Machine-learning estimates, not calculations

With estimated r2SCAN+rVV10, we obtain for hexagonal TiSe (10-10) with a tetragonal MoB (001) overlayer a work of separation of 2.28 J m⁻². With estimated r2SCAN+rVV10, we obtain for tetragonal Cu2CdGeSe4 (001) with a cubic Au (110) overlayer (remark: this method failed a lab check: work of separation) a work of separation of 1.06 J m⁻². With estimated r2SCAN+rVV10, we obtain for cubic YB12 (111) with a rhombohedral Ti5Al2C3 (0001) overlayer a work of separation of 8.25 J m⁻². Calculations on cubic TbZn (110) with a cubic Pd (111) overlayer with estimated r2SCAN+rVV10 yield a work of separation of 4.05 J m⁻². Calculations on P213 RhSi(111) on Fm-3m Co(111) with estimated r2SCAN+rVV10 yield a work of separation of 3.72 J m⁻². Calculations on Pm-3n Mo3Ge(100) on Pna21 CdP2(010) with estimated r2SCAN+rVV10 (remark: this method failed a lab check: work of separation) yield a work of separation of 1.84 J m⁻². Calculations on C2/m HgCdO2(100) on P2/c ScNbO4(11-1) with estimated r2SCAN+rVV10 yield a work of separation of 1.44 J m⁻². With estimated r2SCAN+rVV10, we obtain for rhombohedral RbLuS2 (10-14) with a tetragonal RuO2 (100) overlayer (remark: this method failed a lab check: work of separation) a work of separation of 1.17 J m⁻². With estimated r2SCAN+rVV10, we obtain for cubic TmAu (100) with an orthorhombic Ti6Ge5 (010) overlayer a work of separation of 2.86 J m⁻². With estimated r2SCAN+rVV10, we obtain for hexagonal NbSe2 (0001) with a cubic YZn (111) overlayer a work of separation of 2.3 J m⁻². With estimated r2SCAN+rVV10, we obtain for cubic BeS (110) with an orthorhombic TaB (010) overlayer (remark: this method failed a lab check: work of separation) a work of separation of 2.03 J m⁻². Calculations on I4/mmm Pt2Si(100) on P4/mbm V3B2(110) with estimated r2SCAN+rVV10 yield a work of separation of 4.91 J m⁻². With estimated r2SCAN+rVV10, we obtain for Fm-3m Ac(110) on Pnma LaAsTe(001) (remark: this method failed a lab check: work of separation) a work of separation of 1.48 J m⁻². Calculations on orthorhombic LaGaO3 (100) with a hexagonal Zr (0001) overlayer with estimated r2SCAN+rVV10 (remark: this method failed a lab check: work of separation) yield a work of separation of 3.2 J m⁻². Calculations on tetragonal CuAlTe2 (001) with an orthorhombic CaCl2 (100) overlayer with estimated r2SCAN+rVV10 yield a work of separation of 0.13 J m⁻². Calculations on TiSi2 (010) [Fddd] with a cubic Pd3Sn (100) overlayer with estimated r2SCAN+rVV10 yield a work of separation of 3.78 J m⁻². With estimated r2SCAN+rVV10, we obtain for rhombohedral RhF3 (01-12) with a rhombohedral AgScO2 (0001) overlayer a work of separation of 1.22 J m⁻². Calculations on cubic Pd (111) with an orthorhombic NiGe (001) overlayer with estimated r2SCAN+rVV10 yield a work of separation of 3.42 J m⁻². Calculations on Pm-3m Pd3Sn(111) on P213 RuSi(100) with estimated r2SCAN+rVV10 (remark: this method failed a lab check: work of separation) yield a work of separation of 3.08 J m⁻². With estimated r2SCAN+rVV10, we obtain for cubic ThN (100) with a hexagonal Ti2GaN (0001) overlayer a work of separation of 2.33 J m⁻². Calculations on monoclinic HfZrO4 (001) [ferroelectric hafnia (100)] with a rhombohedral Sb2Te2Se (0001) overlayer with estimated r2SCAN+rVV10 yield a work of separation of 0.36 J m⁻². Calculations on the LaInO3 (100)–CoAl (110) interface with estimated r2SCAN+rVV10 (remark: this method failed a lab check: a work of adhesion's change between two substrates) yield a work of separation of 2.08 J m⁻². Calculations on Pm-3m LiTl(111) on P42/mnm TaO2(101) with estimated r2SCAN+rVV10 yield a work of separation of 1.28 J m⁻². Calculations on R3c Ag3AsS3(11-20) on R3m KBrO3(11-20) with estimated r2SCAN+rVV10 yield a work of separation of 0.45 J m⁻². With estimated r2SCAN+rVV10, we obtain for rhombohedral La2GeI2 (0001) with a tetragonal CoGa3 (111) overlayer (remark: this method failed a lab check: work of separation) a work of separation of 0.37 J m⁻². With estimated r2SCAN+rVV10, we obtain for hexagonal Ti2InN (10-10) with an orthorhombic Ag3Sn (001) overlayer a work of separation of 1.56 J m⁻². With estimated r2SCAN+rVV10, we obtain for the MoO3 (100)–AgMg (110) interface (remark: this method failed a lab check: a work of adhesion's change between two substrates) a work of separation of 2.13 J m⁻². With estimated r2SCAN+rVV10, we obtain for rhombohedral Ti8C5 (0001) with a hexagonal VB2 (10-11) overlayer a work of separation of 4.7 J m⁻². With estimated r2SCAN+rVV10, we obtain for rhombohedral RbDyS2 (0001) with a cubic Ag (111) overlayer (remark: this method failed a lab check: work of separation) a work of separation of 0.29 J m⁻². Calculations on cubic CoSi (110) with a tetragonal Mo2N (001) overlayer with estimated r2SCAN+rVV10 yield a work of separation of 3.34 J m⁻². Calculations on rhombohedral NaErS2 (0001) with a trigonal AgScSe2 (10-10) overlayer with estimated r2SCAN+rVV10 yield a work of separation of 0.47 J m⁻². With estimated r2SCAN+rVV10, we obtain for cubic Fe3Si (110) with a cubic Pt (110) overlayer a work of separation of 5.04 J m⁻².